Calculated results with some random noise added

## 4H-SiC, defect pair of a fluorine atom occupying a carbon lattice site and carbon on the silicon site
approximate HSE06 hybrid DFT results
(0/1-) acceptor level above the valence band: 2.49 eV